Learned estimates of DFT results (not calculations)

Crystal  Symmetry  System  Functional  Remark  Result
KSbS2  #13  -  ML-r2SCAN meta-GGA  -  K0 18.9 GPa
Pt3Pd2Cr  #164  -  ML-r2SCAN meta-GGA  -  G 74 GPa
Al4GeO8  #12  Cu interstitial  an ML model of the study of a defect (r2SCAN, against HSE06's band edges)  further charges may be stable  defect formation energy (DFE) with EF at the center of the band gap, under defect-favoring growth conditions 1.66 eV
Ta7BiO19  #182  -  ML-HSE06 hybrid DFT  -  optical permittivity ε_opt 4.97
non-crystalline 20.8La2O3–41.7TiO2–18.1Sc2O3–19.4ZrO2 (mol%)  -  -  ML-r2SCAN+rVV10  a learned potential made the glass  elastic modulus 110 GPa
AuPb2 on β-Ga2O3(010)  -  -  ML-r2SCAN meta-GGA  -  interfacial energy per unit area (γ_int) 1.49 J m-2
ZrMgTmLa2Sb  #107  -  ML-r2SCAN meta-GGA  -  G 28.8 GPa
Be4SiB6N6O6  P3m1  -  ML-HSE06 hybrid DFT  -  estimated Eg 5.96 eV
WC-type ZrTe(10-11)/tetragonal SnO(001) Schottky contact  -  -  ML-r2SCAN+rVV10 with HSE06 band edges  this method failed a lab check  barrier height ΦBn -0.23 eV
Re2TaHf  #225  -  ML-r2SCAN meta-GGA  -  G 124 GPa
YGaI in bilayer form  -  -  ML-r2SCAN+rVV10  this method failed a lab check  separation energy per unit area 0.236 J m-2
non-crystalline Si0.64Y0.23Sc0.13O1.108N0.475  -  -  an ML model of a learned potential  -  mass per unit volume 3.42 g/cm^3